Values estimated by a neural network for possibly hypothetical materials.

| formula | space group | case | method | remark | result |
|---|---|---|---|---|---|
| Ga₀.₃₇₅Al₀.₆₂₅As/GaP₀.₁₈₇₅As₀.₈₁₂₅ heterojunction grown on InP(110) | - | - | ML-HSE06 + spin-orbit coupling | this method failed a lab check | conduction band offset ΔEc (positive if lower in Al₀.₆₂₅Ga₀.₃₇₅As) -0.55 eV |
| AlSb₀.₃₁₂₅As₀.₆₈₇₅/Al₀.₂₅In₀.₇₅P heterojunction grown on AlAs₀.₂₅Sb₀.₇₅(001) | - | - | ML-HSE06 + spin-orbit coupling | this method failed a lab check | valence band offset ΔEv (positive if lower in In₀.₇₅Al₀.₂₅P) 0.32 eV |
| monoclinic V₅RuAu₁₂ | C2/m, No. 12 | gold diffusion via vacancies, path: the easiest | ML-r2SCAN+rVV10 on a learned potential's paths | - | migration barrier Em 0.63 eV |
| Ga-Ba-Sn-O glass (cation ratio Ga:Ba:Sn = 60:36:4) | - | - | ML-r2SCAN+rVV10 | a learned potential made the glass | density 5.22 g cm⁻³ |
| monolayer MoSe2 on VN(100) | - | - | ML-r2SCAN+rVV10 | - | unrelaxed separation energy per unit area 0.61 J/m2 |
| Te (101̄0) covered by LaVO₄ (011) | - | - | ML-r2SCAN+rVV10 | this method failed a lab check | work of separation W_sep 0.31 J/m2 |
| triclinic ReSi₂B₆As₈Os | P1̄, No. 2 | - | ML-r2SCAN | - | static dielectric constant 16.3 |
| hexagonal SrZn₆Ga₄ | P6̄m2, No. 187 | - | ML-r2SCAN | - | E_f -0.16 eV per atom |
| tetragonal AlN | P4₂/mnm, No. 136 | substitutional carbon impurity at the nitrogen site (C_N) | ML-HSE06 | further charges may be stable | donor level (+/0) above Ev 0.73 eV |
| orthorhombic CoPd₂S₄ | Imma, No. 74 | - | ML-r2SCAN | - | E_f -0.41 eV per atom |
| monoclinic C₁₆S₂₃ | C2, No. 5 | - | ML-r2SCAN+rVV10 | - | modulus of elasticity in shear 8.1 GPa |
| interface between BeAu and AlGaN₂ (101̄0) | - | - | ML-r2SCAN with HSE06 band edges | this method failed a lab check | electron injection barrier 1.90 eV |